amorphous Si63Zn22B15 oxide | ML-r²SCAN+rVV10 (remark: a learned potential made the glass) | formation energy E<sub>f</sub> -2.7 eV/atom